Estimates, from a fitted model

# ML-estimated θ_D [K]; ML-estimated volume per atom [Å³]; ML-estimated thermal conductivity [W/(m K)]
Ni0.8Cu0.2, 440 11.04 139
Re3Ge6.9Ga0.1, 430 15.47 13.5
Hf0.75Zr0.25Cr2, 360 15.20 9.3
La2Zr0.5Hf1.5O7, 460 14.15 1.68
Ba0.92Ni4Sb4.43Sn7.57, 260 22.9 17.1
LiSc(MoO4)2, 390 12.32 2.67
NdGa2Pt2, 190 18.65 17.7
GdRhPb, 200 21.9 7.5